Machine-learning estimates, not calculations

estimated r2SCAN+rVV10 run on cubic GeTe(100)/cubic TlBr(100) finished: separation work = 0.23 J/m2
estimated r2SCAN+rVV10 run on hexagonal Mn5Ge3(10-10)/cubic BeS(110) (remark: this method failed a lab check: work of separation) finished: separation work = 0.8 J/m2
estimated r2SCAN+rVV10 run on cubic Co2MnSi(111)/tetragonal FePd(001) finished: separation work = 4.95 J/m2
estimated r2SCAN+rVV10 run on hexagonal TiSe(10-10)/trigonal GeO2(10-11) (remark: this method failed a lab check: work of separation) finished: separation work = 1.46 J/m2
estimated r2SCAN+rVV10 run on I4/mcm Ta2Si(211) on P63/mmc Ti2GaN(10-10) finished: separation work = 2.33 J/m2
estimated r2SCAN+rVV10 run on cubic TiN(100)/rhombohedral NiCl2(0001) (remark: this method failed a lab check: work of separation) finished: separation work = 0.6 J/m2
estimated r2SCAN+rVV10 run on trigonal MgO2H2(0001)/rhombohedral ScCl3(0001) finished: separation work = 0.2 J/m2
estimated r2SCAN+rVV10 run on orthorhombic Ru4Si3(001)/hexagonal TlInS2(10-10) (remark: this method failed a lab check: work of separation) finished: separation work = 1.22 J/m2